# Properties predicted by machine learning for possibly hypothetical materials

With ML-r²SCAN, we obtain for ZrGe2 on top of CdS(0001) an interface energy of -0.88 J/m².
With ML-r²SCAN, we obtain for ScGa on In2AsP(001) an interface energy of -0.74 J/m².
Calculations on EuSi2 on top of AlN(10-10) with ML-r²SCAN yield an interface energy of 1.67 J/m².
With ML-r²SCAN, we obtain for Sr5Ge3 on 6H-SiC(0001) an interface energy of 1.67 J/m².
With ML-r²SCAN, we obtain for Ti2AlN on top of BP(110) an interface energy of -0.22 J/m².
Calculations on ScP on ZnO(0001) with ML-r²SCAN yield an interface energy of -2.63 J/m².
Calculations on RhGa on top of ZnSe(001) with ML-r²SCAN yield an interface energy of 1.17 J/m².
With ML-r²SCAN, we obtain for LaIr5 on top of GaSb(001) an interface energy of -0.56 J/m².
Calculations on TiAl on top of CdS(10-10) with ML-r²SCAN yield an interface energy of -0.14 J/m².
Calculations on MoNi4 on top of BeTe(110) with ML-r²SCAN yield an interface energy of 1.26 J/m².
With ML-r²SCAN, we obtain for VN on top of AlGaAs2(001) an interface energy of 0.76 J/m².
With ML-r²SCAN, we obtain for PdIn on top of InP(110) an interface energy of 0.78 J/m².
Calculations on VNi2Ga on top of AlSb(110) with ML-r²SCAN yield an interface energy of 0.59 J/m².
With ML-r²SCAN, we obtain for Au3In on CdS(000-1) an interface energy of 0.30 J/m².
With ML-r²SCAN, we obtain for PtSb on 4H-SiC(000-1) an interface energy of 0.90 J/m².
Calculations on HfPd3 on top of GaN(10-10) with ML-r²SCAN yield an interface energy of 1.50 J/m².
Calculations on Ti2Ga3 on Si(001), with segregated La with ML-r²SCAN yield an interface energy of 0.62 J/m².
With ML-r²SCAN, we obtain for ScIn3 on top of InAs(001) an interface energy of 0.23 J/m².
Calculations on InBi on top of Ga2AsP(001) with ML-r²SCAN yield an interface energy of 0.60 J/m².
Calculations on ZrRu2 on top of c-BN(001) with ML-r²SCAN yield an interface energy of 3.18 J/m².
Calculations on ZrOs on top of GaAs(001) with ML-r²SCAN yield an interface energy of 0.69 J/m².
With ML-r²SCAN, we obtain for Cd on InAlAs2(001) an interface energy of 0.50 J/m².
Calculations on ErSb on top of AlSb(001) with ML-r²SCAN yield an interface energy of 0.68 J/m².
Calculations on Pd on top of InP(110) with ML-r²SCAN yield an interface energy of -2.11 J/m².
Calculations on YC2 on top of Si(111) with ML-r²SCAN yield an interface energy of 0.11 J/m².
Calculations on La2Ni3 on top of Ga2AsSb(001) with ML-r²SCAN yield an interface energy of -1.80 J/m².
With ML-r²SCAN, we obtain for CoPt on top of CdS(0001) an interface energy of 1.20 J/m².
Calculations on ZrRu2 on top of Ga2AsP(110) with ML-r²SCAN yield an interface energy of 0.31 J/m².
With ML-r²SCAN, we obtain for Ni2Si on top of GaAs(001) an interface energy of 1.54 J/m².
Calculations on Hf3Si2 on c-BN(001) with ML-r²SCAN yield an interface energy of 3.32 J/m².
With ML-r²SCAN, we obtain for Zr2Cu on top of 6H-SiC(0001) an interface energy of 0.85 J/m².
Calculations on Ni5Ga3 on top of GaAs(110) with ML-r²SCAN yield an interface energy of 1.05 J/m².